Estimates for ideal, clean interfaces

When Pm-3m YbHg(110) on P4/nmm BaHI(001) is calculated with estimated r²SCAN+rVV10 (remark: this method failed a lab check: work of separation), the interface separation energy is 0.43 J/m². When Ta3N5(110) covered by In(101) is calculated with estimated r²SCAN+rVV10 (remark: this method failed its lab check), the work of interfacial separation per unit area is 0.9 J/m². We ran estimated r²SCAN+rVV10 on NdAlO3(10-14) with a CdP2(110) overlayer and found that its interface separation energy is 0.64 J/m². We ran estimated r²SCAN+rVV10 on P43212 ZnP2(001) on P42/nmc HfO2(100) and found that its interface separation energy is 0.74 J/m². When BaPd(010) with a CoGa(110) overlayer is calculated with estimated r²SCAN+rVV10, the interface separation energy is 1.39 J/m². We ran estimated r²SCAN+rVV10 on Cmce Ga(100) on P-3m1 BaMg2P2(0001) (remark: this method failed a lab check: work of separation) and found that its interface separation energy is 1.08 J/m². When Sc2Se3(001) with a La2Zr2O7(110) overlayer is calculated with estimated r²SCAN+rVV10, the interface separation energy is 0.73 J/m². We ran estimated r²SCAN+rVV10 on F-43m GaAs(110) on Pnma SrY2O4(001) and found that its interface separation energy is 0.78 J/m².